Output of a DFT surrogate for known or invented materials

When the neutral Va_Ba defect in BaF5La (P212121) (Ba-rich) is calculated with ML-r2SCAN meta-GGA, the defect formation energy is 14.23 eV.
We ran ML-r2SCAN meta-GGA on MgLa2SiAs4 (I-42m) and found that its r2SCAN high-frequency relative permittivity is 12.2.
When CaAl2Si2O8 (P21/c) is calculated with ML-r2SCAN meta-GGA, the hole mass is 12.7 m₀.
We ran ML-r2SCAN meta-GGA on a niobium carbide/gallium phosphide (001) Schottky junction and found that its interfacial energy γ is 0.67 J m⁻².